{"formula": "Im-3m Mo(110) on R-3m KPrTe2(0001)", "xc": "ML-r²SCAN+rVV10 with HSE06 band edges", "remark": "this method failed a lab check; 4f levels left out", "hole barrier [eV]": -0.16}
{"formula": "P63/mmc Hf(0001) on P-6m2 InSe(0001)", "xc": "ML-r²SCAN+rVV10 with HSE06 band edges", "remark": "this method failed a lab check", "hole barrier [eV]": 0.41}
{"formula": "cubic Nb3Ge(111)/tetragonal ZnF2(100)", "xc": "ML-r²SCAN+rVV10 with HSE06 band edges", "remark": "this method failed a lab check", "hole barrier [eV]": 4.94}
{"formula": "cubic Ca(110)/tetragonal TeO2(101)", "xc": "ML-r²SCAN+rVV10 with HSE06 band edges", "remark": "this method failed a lab check", "hole barrier [eV]": 3.06}
{"formula": "MgCu2-type ZrW2(110)/SiC(110) (F-43m)", "xc": "ML-r²SCAN+rVV10 with HSE06 band edges", "remark": "this method failed a lab check", "hole barrier [eV]": 1.71}
{"formula": "tetragonal VNi3(001)/stannite-type Cu2CdGeTe4(103), coincidence cell 2", "xc": "ML-r²SCAN+rVV10 with HSE06 band edges", "remark": "this method failed a lab check", "hole barrier [eV]": 0.29}
{"formula": "P6/mmm ZrB2(10-11) on I-42d CuGaSe2(110)", "xc": "ML-r²SCAN+rVV10 with HSE06 band edges", "remark": "this method failed a lab check", "hole barrier [eV]": 1.03}
{"formula": "3C-Ag(100)/cubic NaF(100), coincidence cell 2", "xc": "ML-r²SCAN+rVV10 with HSE06 band edges", "remark": "this method failed a lab check", "hole barrier [eV]": 5.08}
{"formula": "tetragonal Mo2N(001)/cubic CdSe(100)", "xc": "ML-r²SCAN+rVV10 with HSE06 band edges", "remark": "this method failed a lab check", "hole barrier [eV]": 1.34}
{"formula": "CdI2-type PdTe2(0001)/cubic perovskite RbGeI3(100)", "xc": "ML-r²SCAN+rVV10 with HSE06 band edges", "remark": "this method failed a lab check", "hole barrier [eV]": -0.27}
{"formula": "tetragonal Hf5Te4(110)/tetragonal MgSiAs2(100)", "xc": "ML-r²SCAN+rVV10 with HSE06 band edges", "remark": "this method failed a lab check", "hole barrier [eV]": 0.94}
{"formula": "3C-Ag(111)/chalcopyrite AgInTe2(110)", "xc": "ML-r²SCAN+rVV10 with HSE06 band edges", "remark": "this method failed a lab check", "hole barrier [eV]": 0.65}
{"formula": "W5Si3-type V5Si3(110)/monoclinic Cu2GeSe3(010)", "xc": "ML-r²SCAN+rVV10 with HSE06 band edges", "remark": "this method failed a lab check", "hole barrier [eV]": 0.54}
{"formula": "P63/mmc Sm(0001) on Fd-3m Ag2MoO4(110)", "xc": "ML-r²SCAN+rVV10 with HSE06 band edges", "remark": "this method failed a lab check; 4f levels left out", "hole barrier [eV]": 2.09}
{"formula": "body-centered cubic Nb(110)/tetragonal MgF2(101)", "xc": "ML-r²SCAN+rVV10 with HSE06 band edges", "remark": "this method failed a lab check", "hole barrier [eV]": 6.87}
{"formula": "tetragonal FeNi(101)/trigonal GeO2(10-11)", "xc": "ML-r²SCAN+rVV10 with HSE06 band edges", "remark": "this method failed a lab check", "hole barrier [eV]": 4.41}
{"formula": "Pm-3m TaIr3(100) on I4/mmm Ba4As2O(001)", "xc": "ML-r²SCAN+rVV10 with HSE06 band edges", "remark": "this method failed a lab check", "hole barrier [eV]": 1.15}
{"formula": "A15 W(111)/tetragonal GeO2(110)", "xc": "ML-r²SCAN+rVV10 with HSE06 band edges", "remark": "this method failed a lab check", "hole barrier [eV]": 3.46}
{"formula": "cubic Laves phase LuIr2(110)/rhombohedral Bi2Te3(0001)", "xc": "ML-r²SCAN+rVV10 with HSE06 band edges", "remark": "this method failed a lab check", "hole barrier [eV]": 0.69}
{"formula": "cubic NiAl(110)/orthorhombic LaGaO3(100)", "xc": "ML-r²SCAN+rVV10 with HSE06 band edges", "remark": "this method failed a lab check", "hole barrier [eV]": 3.87}
{"formula": "CuAu-type NbIr(101)/orthorhombic SrCaSi(001)", "xc": "ML-r²SCAN+rVV10 with HSE06 band edges", "remark": "this method failed a lab check", "hole barrier [eV]": 0.39}
{"formula": "cubic Mo3Ga(111)/t-HfO2(101)", "xc": "ML-r²SCAN+rVV10 with HSE06 band edges", "remark": "this method failed a lab check", "hole barrier [eV]": 4.14}
{"formula": "inverse perovskite Ti3InN(111)/cubic MgAl2O4(111)", "xc": "ML-r²SCAN+rVV10 with HSE06 band edges", "remark": "this method failed a lab check", "hole barrier [eV]": 4.90}
{"formula": "cubic LaZn(110)/quartz-type AlAsO4(01-12)", "xc": "ML-r²SCAN+rVV10 with HSE06 band edges", "remark": "this method failed a lab check", "hole barrier [eV]": 5.46}